Calculated results with some random noise added

Q: What does approximate HSE06 hybrid DFT give for the F_{O}-Zr_{Y} complex in cubic yttrium(III) oxide?
A: The pair binding energy (isolated defects minus complex) for n-type limit, E_F = E_c is 0.19 eV.